Calculated results with some random noise added

fluorite CaF2, Y_Ca-V_F pair / approximate HSE06 / binding energy of the pair in charge state -1: 0.88 eV